Rough figures, taken from calculations and perturbed at random

With approximate HSE06, we obtain for the Zr_Ga-H_i complex in monoclinic Ga2O3 a binding energy of the 0 complex of -0.1 eV. Calculations on the Zr_Al-V_N pair in wurtzite AlN with approximate HSE06 yield a binding energy when E_F lies at the conduction band's bottom of 3.2 eV. With approximate HSE06, we obtain for the V_Zr defect immediately neighbouring Si occupying one Zr site in monoclinic ZrO2 (remark: the host may rearrange around Si_Zr–v_Zr(0); the host may rearrange around v_Zr(0); v_Zr can rearrange into a lower defect) a charge-conserving binding energy for Si_Zr(0) + v_Zr(0) → Si_Zr–v_Zr(0) of 0.93 eV. Calculations on Y on the Ge sublattice and F occupying one O site side by side in α-quartz GeO2 with approximate HSE06 (remark: Y_Ge can rearrange into a lower defect) yield a Fermi-level-dependent binding energy at the conduction band's bottom of 0.45 eV. With approximate HSE06, we obtain for a complex of zinc on the tin site and a V_O vacancy in cassiterite (SnO2) a pair binding energy (Zn_Sn(0) + v_O(+2) → Zn_Sn–v_O(+2)) of 1.61 eV. With approximate HSE06, we obtain for one Ti atom in place of a host Mg atom with the Sc_Mg substitutional defect as its nearest neighbour in MgO (Fm-3m) an association energy for Sc_Mg(+1) + Ti_Mg(+2) → Sc_Mg–Ti_Mg(+3) of -0.88 eV. Calculations on the Be_Ga-Be_Ga pair in wurtzite GaN (P63mc) with approximate HSE06 yield a defect-pair binding energy for Be_Ga(-1) + Be_Ga(0) → Be_Ga–Be_Ga(-1) of 0.71 eV. With approximate HSE06, we obtain for a nearest-neighbor pair of a Zn atom occupying a Ga site and Zn at a Ga site in InGaZnO4 (P2/m) (an ordered alloy) a binding energy (positive if they attract) (Zn_Ga(-1) + Zn_Ga(-1) → Zn_Ga–Zn_Ga(-2)) of -0.23 eV. Calculations on a nearest-neighbor pair of a vacancy on the O site and Y replacing an Al atom in alpha-Al2O3 (R-3c) with approximate HSE06 yield a binding energy (positive if they attract) (Y_Al(0) + v_O(+2) → Y_Al–v_O(+2)) of 0.71 eV. Calculations on Sr occupying one Hf site as a nearest neighbour of one Ti atom in place of a host Hf atom in HfO2 (Pca21) with approximate HSE06 (remark: the host may rearrange around Sr_Hf–Ti_Hf(0)) yield a binding energy (positive if they attract) (between neutral defects) of 0.54 eV. With approximate HSE06, we obtain for the Mg_Si-Ti_Si complex in 4H-SiC (P63mc) a fixed-charge binding energy for Mg_Si(+1) + Ti_Si(0) → Mg_Si–Ti_Si(+1) of 0.07 eV. With approximate HSE06, we obtain for a single S vacancy and the V_S defect side by side in bulk 2H-WS2 a binding energy (positive if they attract) (between neutral defects) of 0.51 eV.